Machine-learning estimates, not calculations

1. rock-salt TbTe(100) on monoclinic BiSe₂(101̄): ML-estimated r2SCAN+rVV10 (remark: this method failed a lab check: work of separation) interface separation energy 1.16 J/m^2
2. P4/mmm CuAu(001) on P21/c Pb2O3(10-2): ML-estimated r2SCAN+rVV10 (remark: this method failed a lab check: work of separation) interface separation energy 2.07 J/m^2
3. Fm-3m HoS(100) on C2/m Pt3Si(110): ML-estimated r2SCAN+rVV10 interface separation energy 2.41 J/m^2
4. Pnnm OsAs2(010) on Fm-3m CaS(100): ML-estimated r2SCAN+rVV10 interface separation energy 0.4 J/m^2
5. rhombohedral Bi₂Te₃(0001) on rhombohedral Al₄C₃(0001): ML-estimated r2SCAN+rVV10 interface separation energy 0.37 J/m^2
6. P6/mmm CoSn(20-21) on P63/mmc Os(0001): ML-estimated r2SCAN+rVV10 interface separation energy 3.98 J/m^2
7. hexagonal NiSb(101̄0) on orthorhombic Ca₂Ge(011): ML-estimated r2SCAN+rVV10 (remark: this method failed a lab check: work of separation) interface separation energy 1.62 J/m^2
8. PbWO₄(101)–Ca(111) interface: ML-estimated r2SCAN+rVV10 (remark: this method failed a lab check: a work of adhesion's change between two substrates) work of interfacial separation per unit area 1.35 J/m^2
9. monoclinic TaS₃(101̄) on trigonal MgBr₂(0001): ML-estimated r2SCAN+rVV10 (remark: this method failed a lab check: work of separation) interface separation energy 0.16 J/m^2
10. α-GaGeTe(0001) on orthorhombic Sr₂PdO₃(001): ML-estimated r2SCAN+rVV10 interface separation energy 0.39 J/m^2
11. tetragonal BaNb₄O₆(100) on cubic Mo₃Si(110): ML-estimated r2SCAN+rVV10 interface separation energy 3.48 J/m^2
12. cubic ZrN(100) on cubic CeO₂(111): ML-estimated r2SCAN+rVV10 (remark: this method failed a lab check: work of separation) interface separation energy 2.45 J/m^2
13. Sc-terminated ScB₂(112̄1)–Ce(001) interface: ML-estimated r2SCAN+rVV10 (remark: this method has passed no lab check, and failed one on pairs that react) work of interfacial separation per unit area 2.17 J/m^2
14. anti-ThCr2Si2-type La₂BiO₂(103) on tetragonal MoSi₂(001): ML-estimated r2SCAN+rVV10 interface separation energy 1.47 J/m^2
15. orthorhombic Te₂SO₇(010) on stannite Cu₂CdSnTe₄(001): ML-estimated r2SCAN+rVV10 interface separation energy 0.19 J/m^2
16. cubic Bi₄Si₃O₁₂(110) on sillenite Bi₁₂SiO₂₀(110): ML-estimated r2SCAN+rVV10 interface separation energy 0.95 J/m^2
17. bcc W(110) on cubic ScPd₃(100): ML-estimated r2SCAN+rVV10 interface separation energy 4.32 J/m^2
18. B-terminated MgB₂(0001)–Ti(0001) interface: ML-estimated r2SCAN+rVV10 (remark: this method has passed no lab check, and failed one on pairs that react) work of interfacial separation per unit area 8.05 J/m^2
19. P-4m2 AlInP2(112) [zincblende (110)] on I-42d CuInSe2(110): ML-estimated r2SCAN+rVV10 interface separation energy 1.49 J/m^2
20. hexagonal Zr₅Ge₃(101̄0) on rhombohedral AgScO₂(0001): ML-estimated r2SCAN+rVV10 (remark: this method failed a lab check: work of separation) interface separation energy 2.81 J/m^2
21. hexagonal Re(0001) on orthorhombic ZrTe₅(010): ML-estimated r2SCAN+rVV10 interface separation energy 1.13 J/m^2
22. rhombohedral Ti₂O₃(112̄0) on hexagonal NbN(101̄0): ML-estimated r2SCAN+rVV10 interface separation energy 2.47 J/m^2
23. CoAl(110) on Si-ended W5Si3(110) (W5Si3 structure): ML-estimated r2SCAN+rVV10 (remark: this method has passed no lab check, and failed one on pairs that react) work of interfacial separation per unit area 3.51 J/m^2
24. V-terminated V₃Si(001)–Os(0001) interface: ML-estimated r2SCAN+rVV10 (remark: this method has passed no lab check, and failed one on pairs that react) work of interfacial separation per unit area 5.12 J/m^2
25. orthorhombic SrNbO₃(010) on orthorhombic Sb₂S₃(100): ML-estimated r2SCAN+rVV10 (remark: this method failed a lab check: work of separation) interface separation energy 1.1 J/m^2
26. Pm-3m LuPd(100) on Pmmn Cu3Ge(001): ML-estimated r2SCAN+rVV10 interface separation energy 3.07 J/m^2
27. tetragonal YSi₂(001) on cubic RbAu(100): ML-estimated r2SCAN+rVV10 (remark: this method failed a lab check: work of separation) interface separation energy 1.51 J/m^2
28. BiOCl(001)–Ce(001) interface: ML-estimated r2SCAN+rVV10 (remark: this method failed a lab check: a work of adhesion's change between two substrates) work of interfacial separation per unit area 1.08 J/m^2
29. tetragonal Zn₃P₂(100) on cubic K₂Se(110): ML-estimated r2SCAN+rVV10 interface separation energy 0.78 J/m^2
30. α-B₆O(011̄2) on tetragonal SnO(001): ML-estimated r2SCAN+rVV10 interface separation energy 2.08 J/m^2
31. I4/mcm BaTe2(112) on P-4m2 InGaP2(100) [zincblende (110)]: ML-estimated r2SCAN+rVV10 interface separation energy 0.75 J/m^2
32. Pm-3m ScPd3(100) on P21/m ZrSe3(001): ML-estimated r2SCAN+rVV10 (remark: this method failed a lab check: work of separation) interface separation energy 1.88 J/m^2